Compound & Space group & Case & Theory & Remark & Energy of defect formation with the Fermi level at the gap centre [eV] \\
\hline
In2TeO6 & P321 & Cr on In's site, in the growth that favours it most & ML-r2SCAN with HSE06 band edges & further charges may be stable & -0.20 \\
AgThNaAs2 & P3m1, No. 156 & vacancy on the Th sublattice (V(Th)), in the growth that favours it most & ML-r2SCAN with HSE06 band edges & further charges may be stable & 2.12 \\
SnGeO4 & Cmmm & Sb on Ge's site, in the growth that favours it most & ML-r2SCAN with HSE06 band edges & further charges may be stable & -1.27 \\
NaGeAs & P63mc, No. 186 & Ge on the Na site (Ge(Na)), in the growth that favours it most & ML-r2SCAN+rVV10 with HSE06 band edges & further charges may be stable & 1.20 \\